Predictions of a model fitted to DFT for materials that may not exist (not calculations):

ScRh6Si2 in P4/mmm, (2 1 1) surface plane
functional: ML-r2SCAN
work function: 4.64 eV

crystalline W3HfC4 on a zirconia substrate, interfacial oxygen 4.5 nm⁻²
functional: ML-r2SCAN
remark: a learned potential made the glass
rigid work of separation: 3.46 J/m2

silicon/ZnSTe (50% Te) heterojunction, coherently strained to (110)-oriented Si0.25Ge0.75
functional: ML-HSE06 with spin–orbit coupling
remark: this method failed a lab check
VBM of Si relative to ZnS0.5Te0.5: 0.31 eV

amorphous 69.1ZrO2·24.5TiO2·6.4Y2O3
functional: ML-r2SCAN+rVV10
remark: a learned potential made the glass
energy of formation: -3.63 eV per atom

CsRhF4 in C2/c
functional: ML-r2SCAN
electron effective mass: 3.7 mₑ

rhenium(0001)–1L germanium monosulfide interface
functional: ML-r2SCAN+rVV10 with HSE06 band edges
remark: this method failed a lab check
n-type SBH: 0.96 eV

Pb4Re6O19 in Cmmm
functional: ML-HSE06
predicted band gap: 0.04 eV

YPd3 contact to diamond(001)
functional: ML-r2SCAN with HSE06 band edges
remark: this method failed a lab check
n-type SBH: 4.38 eV

a-Sb6Te73S21
functional: ML-r2SCAN+rVV10
remark: a learned potential made the glass
Young's modulus (Y): 18.7 GPa

CaZr2S3 in P63/mmc
functional: ML-r2SCAN
elastic shear modulus: 68 GPa

HfGa2N in C2/m, (0 0 1) surface plane
functional: an ML model of the study of adsorption in HSE06 (starting from r2SCAN's structures)
hydrogen adsorption energy calculated with the HSE06 hybrid functional: -0.20 eV

SbO(AsO4) in P212121, Sn dopant on a Sb site
functional: ML-DD-RSH-CAM
remark: further charges may be stable
acceptor ionization energy (-1/0): 2.91 eV

In8GaPb2 in C2/m, (1 1 -2) surface plane
functional: ML-r2SCAN
work function: 3.92 eV

silver aluminum sulfide (110) [I-42d] covered by silica(001) [P43212]
functional: ML-r2SCAN+rVV10
remark: this method failed a lab check
work of separation: 1.77 J/m2

TbPd2B2C in Imm2
functional: ML-r2SCAN
elastic shear modulus: 75 GPa

niobium arsenide (001) [I41md] on a K2PtS2(011) [Immm] substrate, coincidence cell 2
functional: ML-r2SCAN+rVV10 with HSE06 band edges
remark: this method failed a lab check
n-type SBH: 0.38 eV

a-Si0.51Al0.39Zr0.1O1.498N0.204
functional: ML-r2SCAN
remark: a learned potential made the glass
static relative permittivity: 7.23

Cs2SiSe2S in C2/m
functional: ML-r2SCAN+rVV10
effective hole mass: 3.3 mₑ

amorphous 47.5Ta2O5·36.1SiO2·16.4Sc2O3
functional: ML-r2SCAN
remark: a learned potential made the glass
predicted band gap (tail states included): 3.80 eV

ZnSi2HgRu4 in P4/mmm
functional: ML-r2SCAN
B_0: 219 GPa

AuAlMn2 in I-42d
functional: ML-r2SCAN
predicted band gap: 0.00 eV

yttrium fluoride (010) [Pnma] with a SrMg2Sb2(0001) [P-3m1] overlayer
functional: ML-r2SCAN+rVV10 with HSE06 band edges
VBM of SrMg2Sb2 relative to YF3: 7.04 eV

CeIn2Ru in Cmcm
functional: ML-r2SCAN
B_0: 86 GPa

Re3B on ZnO(10-10)
functional: ML-r2SCAN with HSE06 band edges
remark: this method failed a lab check
n-type SBH: -0.03 eV

RhPt4 in I-42m
functional: ML-PBEsol
bulk resistivity at room temperature: 11.9 uOhm cm

AuIn2(111)–1L tungsten disulfide interface
functional: ML-r2SCAN+rVV10
unrelaxed W_sep: 0.40 J/m2

Fe-doped hcp-Co at 550 K
functional: ML-r2SCAN
ΔG_seg at grain boundaries: -0.13 eV

Cs4Re2O9 in P1
functional: ML-r2SCAN
B_0: 19.3 GPa

ScTi2InN in P4mm, (1 1 0) surface plane
functional: an ML model of the study of adsorption in HSE06+D4 (starting from r2SCAN+rVV10's structures)
E_ads(O) from HSE06+D4: -3.11 eV

Cs3Ag3Bi2 in C2/m
functional: ML-evGW0
predicted band gap: 1.90 eV

a-Ta50Pb31Co12N7
functional: ML-r2SCAN
remark: a learned potential made the glass
density ρ: 13.13 g/cm³

RbPb2NpBr8 in P2/m
functional: ML-r2SCAN+rVV10
B_0: 17.5 GPa